Estimates for ideal, clean interfaces

According to estimated r2SCAN+rVV10, a film of tetragonal Fe2B(001) on rhombohedral GeSb2Te4(0001) (remark: this method failed a lab check: work of separation) has an ideal work of separation of 2.03 J m-2.
According to estimated r2SCAN+rVV10, a film of cubic LaRh2(100) on hexagonal Ta4AlC3(0001) has an ideal work of separation of 4.1 J m-2.